Estimated by a model fitted to DFT

Crystal & Functional & Remark & Ideal work of separation [J m⁻²] \\
\hline
cubic ScSe(100)/cubic KZnF₃(100) stack & estimated r2SCAN+rVV10 & this method failed a lab check: work of separation & 1 \\
tetragonal MnO₂(110)/tetragonal CuAlSe₂(101) stack & estimated r2SCAN+rVV10 & - & 1.5 \\
C2/m Ti8Se3(001) on Fd-3m Si(111) & estimated r2SCAN+rVV10 & this method failed a lab check: work of separation & 2.9 \\
hexagonal Pd₂Si(10-10)/monoclinic PrCuS₂(001) stack & estimated r2SCAN+rVV10 & this method failed a lab check: work of separation & 1.6 \\
cubic PtSn₂(111)/hexagonal Tm(0001) stack & estimated r2SCAN+rVV10 & - & 2.7 \\
Cmcm HfSi2(021) on I4/m Nb21S8(110) & estimated r2SCAN+rVV10 & - & 3.9 \\
P4/mmm TiAlN2(110) [rock salt (100)] on P63/mmc LaSeF(0001) & estimated r2SCAN+rVV10 & this method failed a lab check: work of separation & 1 \\
orthorhombic W₂C(101)/hcp Tl(0001) stack & estimated r2SCAN+rVV10 & - & 2.2 \\
β-Mo₂N(100)/fcc Pd(100) stack & estimated r2SCAN+rVV10 & - & 3.8 \\
cubic Fe(111)/C15 PrMg₂(111) stack & estimated r2SCAN+rVV10 & - & 3.1 \\
hexagonal WN(10-12)/hexagonal Pm(0001) stack & estimated r2SCAN+rVV10 & - & 3.5 \\
I4/mcm TiSb2(101) on R-3m RbTmO2(0001) & estimated r2SCAN+rVV10 & this method failed a lab check: work of separation & 0.4 \\
bcc Li(111)/tetragonal LaOCl(001) stack & estimated r2SCAN+rVV10 & this method failed a lab check: work of separation & 0.4 \\
cubic FeNi₃(111)/CsCl-type TbZn(110) stack & estimated r2SCAN+rVV10 & - & 3.4 \\
TiSi₂(111) (C49 structure) covered by RuAl(110) & estimated r2SCAN+rVV10 & this method has passed no lab check, and failed one on pairs that react & 3.8 \\
cubic Cs₂PbCl₆(100)/cubic RbCl(100) stack & estimated r2SCAN+rVV10 & - & 0.1 \\
P63/mmc Ru(0001) on P63/mmc Pt2B(0001) & estimated r2SCAN+rVV10 & - & 4.3 \\
Y₂Si₂O₇(111) (thortveitite type) covered by Bi(0001) & estimated r2SCAN+rVV10 & this method failed a lab check: a work of adhesion's change between two substrates & 0.4 \\
P-421c Pd4Se(001) on Fm-3m ZrN(100) & estimated r2SCAN+rVV10 & - & 2.9 \\
Mo-terminated MoB₂(0001) (rhombohedral MoB₂ type) covered by NiAl(110) & estimated r2SCAN+rVV10 & this method has passed no lab check, and failed one on pairs that react & 4.2 \\
Pnma NiGe(101) on I41md NbP(101) & estimated r2SCAN+rVV10 & - & 3.1 \\
B₂₇-TiB(101)/fcc Th(110) stack & estimated r2SCAN+rVV10 & - & 3.2 \\
P4/nmm BiOCl(001) on P21 HfZrO4(001) [ferroelectric hafnia (100)] & estimated r2SCAN+rVV10 & - & 0.3 \\
rhombohedral Ti₅Al₂C₃(0001)/cubic ZrB₁₂(111) stack & estimated r2SCAN+rVV10 & - & 8.3 \\
Nb(110) on YOF(0001) (rhombohedral oxyfluoride structure) & estimated r2SCAN+rVV10 & this method failed a lab check: a work of adhesion's change between two substrates & 0.6 \\
monoclinic Pd₇Se₂(001)/tetragonal V₃B₂(201) stack & estimated r2SCAN+rVV10 & - & 3.8 \\
L21 Co₂FeAl(111)/hexagonal Nb₃Se₄(11-20) stack & estimated r2SCAN+rVV10 & - & 2 \\
P3121 BaZnO2(01-12) on I-42m Cu2CdGeTe4(001) & estimated r2SCAN+rVV10 & - & 0.9 \\
tetragonal HfH₂(101)/cubic ScAl₃(110) stack & estimated r2SCAN+rVV10 & - & 2.1 \\
hexagonal Dy(0001)/tetragonal ZrSiS(001) stack & estimated r2SCAN+rVV10 & - & 2.1 \\
α-V₂C(110)/tetragonal InGaSb₂(100) [zincblende (110)] stack & estimated r2SCAN+rVV10 & this method failed a lab check: work of separation & 3.2 \\
tetragonal ZnGeAs₂(100)/cubic AgCl(110) stack & estimated r2SCAN+rVV10 & - & 0.8 \\